A machine-learned model estimated all of the following values to approximate the stated functional; they are not calculations or measurements. Some random noise has been added.

Estimated association energy (energy cost of separating the pair) for neutral defects for a defect pair of a substitutional Li atom and a substitutional Cu atom in diamond-cubic germanium (Fd-3m) (surrogate HSE): 1.1 eV.
With the surrogate HSE functional, the total cluster binding energy for a vacant site bordered by one N and three Sn in substitutional positions in diamond-cubic Ge (Fd-3m) (remark: all defects neutral) works out to 3.4 eV.
In the case of the defect in diamond cubic elemental silicon made by adding the Ta interstitial to a complex of one vacancy and two Bi on adjoining lattice sites, the interstitial trapping energy (energy before capture minus energy after, neutral charge states throughout) from surrogate HSE is 2.2 eV.
The value we adopt for the surrogate HSE binding energy (positive if they attract) (between neutral defects) of a N atom occupying a Si lattice site neighboring a Zn atom occupying a Si lattice site (N_Si–Zn_Si) in zinc-blende Si₀.₅Ge₀.₅ (#216, an ordered alloy) is about 1.38 eV.
Note that the surrogate HSE attachment energy (one extra neutral interstitial joining a neutral cluster, positive if bound) for a single Pd interstitial trapped by a monovacancy with one In substituted in its first shell in germanium is about 2.51 eV.
Surrogate HSE puts the binding energy of the added interstitial for the vacancy-dopant cluster As3V in silicon-I after capturing the Al interstitial (remark: all defects neutral) at 4.8 eV.
Surrogate HSE binding energy Eb for neutral defects (isolated defects minus complex) for the complex formed by a Ti interstitial and a Ti interstitial in diamond-cubic germanium (Fd-3m): 1.39 eV.
The surrogate HSE functional places the capture energy (drop in energy on adding one neutral interstitial to the neutral cluster) for diamond-cubic germanium (Fd-3m, cubic) containing a single Hf interstitial attached to the vacancy-centred Zn4V cluster at about 2.5 eV.
If surrogate HSE is used for the N-Ru pair (N_{Ge}–Ru_{i}) in zincblende SiGe (an ordered alloy), the resulting binding energy Eb for neutral defects (> 0 is attractive) is about 1.7 eV.
Note on the tungsten-gallium pair (WGe–GaGe) in zinc blende Si₀.₅Ge₀.₅ (ordered alloy structure): pairing energy (neutral pair from neutral constituents, isolated defects minus complex) with surrogate HSE is 0.1 eV.
Modelling the niobium-nickel pair (Nb_i–Ni_i) in diamond cubic elemental silicon with surrogate HSE, one finds that the pair binding energy for neutral pair from neutral constituents (positive = bound) is about 1.20 eV.
What does surrogate HSE give for the interstitial binding energy (relative to the existing neutral cluster and a distant neutral interstitial, positive if bound) of the complex formed when one Na atom in an interstitial position joins a single C4V defect in Si-I? about 4.83 eV.
With exchange and correlation described by surrogate HSE, the E_b (energy cost of separating the pair) for neutral defects for an interstitial Al atom complexed with Cu on the Si site (Al_i–Cu_Si) in zinc-blende Si0.5Ge0.5 (alloy in an ordered configuration) is 2.6 eV.
Result for the Cr-Mn pair (Cr_{Ge}–Mn_{i}) in zinc-blende SiGe (F-43m, #216, alloy with ordered site occupancy), surrogate HSE level, binding energy (positive if they attract) (between neutral defects): about 2.09 eV.
For the binding energy (positive if they attract) (between neutral defects) of a defect pair of substitutional Te and Ti at an interstitial site in diamond cubic Si (Fd-3m), surrogate HSE yields 0.56 eV.
The entry for a single BiSn2V defect in diamond cubic Si (remark: all defects neutral) records the surrogate HSE total cluster binding energy as 3.65 eV.
In the case of a single Zr interstitial trapped by a monovacancy with two P substituted in its first shell in diamond cubic Si (Fd-3m) (remark: all defects neutral), the stepwise interstitial binding energy from surrogate HSE is 2.7 eV.
Here the binding energy (neutral defects, > 0 is attractive) for substitutional sulfur on the silicon site neighboring substitutional manganese on the germanium site in zinc-blende Si<sub>0.5</sub>Ge<sub>0.5</sub> (ordered arrangement of the alloy atoms) is given by surrogate HSE as 2.3 eV.
